Estimates for ideal, clean interfaces

hexagonal YB2(10-11)/half-Heusler LiAlGe(110) stack
functional: surrogate r²SCAN+rVV10
remark: this method failed a lab check: work of separation
W_sep: 1.82 J/m^2

tetragonal Mo3B2(100)/cubic MgAu(111) stack
functional: surrogate r²SCAN+rVV10
W_sep: 2.68 J/m^2

C2/m Pt3Si(10-1) on Cmcm TaB(010)
functional: surrogate r²SCAN+rVV10
W_sep: 5.14 J/m^2

hexagonal Sr(10-11)/γ-KNO3(11-20) stack
functional: surrogate r²SCAN+rVV10
remark: this method failed a lab check: work of separation
W_sep: 1.2 J/m^2

P4/mmm TaRu(101) on I4/mmm VNi3(112)
functional: surrogate r²SCAN+rVV10
W_sep: 5.1 J/m^2

hexagonal Nb5N6(0001)/t-HfO2(100) stack
functional: surrogate r²SCAN+rVV10
remark: this method failed a lab check: work of separation
W_sep: 2.1 J/m^2

Sb(0001) on TiAl-ended Ti3AlN(111) (antiperovskite structure)
functional: surrogate r²SCAN+rVV10
remark: this method has passed no lab check, and failed one on pairs that react
W_sep: 1.74 J/m^2

B2 YbIn(111)/orthorhombic Zr3AlN(010) stack
functional: surrogate r²SCAN+rVV10
W_sep: 2.93 J/m^2

bcc Cr(110)/hexagonal Tc(0001) stack
functional: surrogate r²SCAN+rVV10
W_sep: 5.23 J/m^2

cubic CsAu(110)/orthorhombic Ag2SeO4(011) stack
functional: surrogate r²SCAN+rVV10
W_sep: 0.94 J/m^2

Pm-3n Nb3Sn(100) on P42/n Nb3Si(100)
functional: surrogate r²SCAN+rVV10
W_sep: 4.76 J/m^2

hexagonal BN(0001)/hexagonal Na3As(10-10) stack
functional: surrogate r²SCAN+rVV10
W_sep: 0.22 J/m^2